Ru(Zr) alloy at 450 K | ML-r2SCAN | ΔG_seg at grain boundaries: -0.67 eV